Estimated by a model fitted to DFT

Crystal, Method, Interfacial work of separation [J/m²]
Pm3̄n Nb₃Au (111)/R3̄m PtCoO₂ (0001) interface, ML-predicted r2SCAN+rVV10, 6.3